Neural-network predictions (not simulated directly).

Calculations on Ir3Rh3Cr2 (Pm, no. 6) with ML-r²SCAN yield a second-order elastic constant C33 of 491 GPa.
Calculations on La6AsTe3S2 (C2/m, no. 12) with ML-r2SCAN+rVV10 yield a second-order elastic constant C33 of 103 GPa.
With ML-r2SCAN+rVV10, we obtain for C7H14N2O4 (P-1, no. 2) a second-order elastic constant C33 of 34 GPa.
With ML-r²SCAN, we obtain for Pr4Te3Se (R-3m, no. 166) a second-order elastic constant C33 of 81 GPa.
With ML-r²SCAN, we obtain for Rh6KAs4 (P-6m2, no. 187) a second-order elastic constant C33 of 240 GPa.
Calculations on Ti2ZnMgO6 (R3, no. 146) with ML-r2SCAN+U yield a second-order elastic constant C33 of 262 GPa.
With ML-r2SCAN+rVV10, we obtain for InSmSr2Te5 (Cmc2_1, no. 36) a second-order elastic constant C33 of 51 GPa.
Calculations on Hg30Sc2Lu3Ca5 (P-6m2, no. 187) with ML-r²SCAN yield a second-order elastic constant C33 of 83 GPa.
With ML-r²SCAN, we obtain for ZnNi2Mg3Y3 (P-62m, no. 189) a second-order elastic constant C33 of 79 GPa.
Calculations on YCoO3 (P63/mmc) with ML-r2SCAN+U yield a second-order elastic constant C33 of 345 GPa.
With ML-r2SCAN+rVV10, we obtain for BiMn2Mg (Pmmn, no. 59) a second-order elastic constant C33 of 83 GPa.
Calculations on Ga2Ir3Ca (P6/mmm, no. 191) with ML-r²SCAN yield a second-order elastic constant C33 of 335 GPa.
With ML-r²SCAN, we obtain for Ti4C2PS (P-6m2, no. 187) a second-order elastic constant C33 of 374 GPa.
With ML-r2SCAN+rVV10, we obtain for tellurium tetrabromide (Pbca, no. 61) a second-order elastic constant C33 of 19 GPa.
With ML-r²SCAN, we obtain for NbZrCaO6 (P-31c, no. 163) a second-order elastic constant C33 of 92 GPa.
With ML-r²SCAN, we obtain for Au2Pt3Sr (P6/mmm, no. 191) a second-order elastic constant C33 of 283 GPa.